Surrogate-model predictions

## monoclinic ZrO2, one Mn atom in place of a host Zr atom immediately neighbouring C at a site normally held by O
estimated HSE06 results
remark: shallow levels aren't counted
E_C − ε(+1/0): 1.65 eV

## monoclinic HfO2, Se_O-Cr_i pair
ML-HSE06 results
remark: shallow levels aren't counted
E_C − ε(-1/-2): 0.28 eV

## zinc-blende GaAs, nearest-neighbour configuration of Lu occupying one Ga site and As substituting for Ga
ML-predicted HSE06 results
remark: shallow levels aren't counted
transition level below conduction band (+1/0): 0.58 eV

## wurtzite GaN (P63mc), Na on Ga's site next to Zn on Ga's site
surrogate HSE06 results
remark: shallow levels aren't counted
+1/0 transition level relative to the CBM (downward): 2.87 eV

## 2H-WSe2 (P63/mmc), single Se atom replacing W directly beside the Mg-on-W substitution
ML-HSE06 results
remark: shallow levels aren't counted
charge transition level (0/-1) below the conduction band minimum: 0.95 eV

## alpha-SnO (P4/nmm), nearest-neighbour configuration of substitutional Be on the Sn site and Ga on the Sn sublattice
ML-estimated HSE06 results
remark: shallow levels aren't counted
+1/0 level below the conduction band minimum: 0.47 eV

## 2H-AlN, C occupying one Al site in the first coordination shell of substitutional Ga on the Al site
ML-estimated HSE06 results
remark: shallow levels aren't counted
distance of the +1/-1 level below the conduction band: 1.58 eV

## bulk hexagonal BN, F in place of one N atom next to a N_B substitution
ML-predicted HSE06 results
remark: shallow levels aren't counted
CBM-referenced depth of ε(+1/0): 2.48 eV

## rutile GeO2, nearest-neighbor pair of a B atom occupying a Ge site and Al substituting for Ge
surrogate HSE06 results
remark: shallow levels aren't counted
ε(0/-1) measured down from the conduction band edge: 2.8 eV

## rock-salt MgO, Sn on Mg's site next to interstitial Ni
surrogate HSE06 results
remark: shallow levels aren't counted
distance of the 0/-1 level below the conduction band: 0.32 eV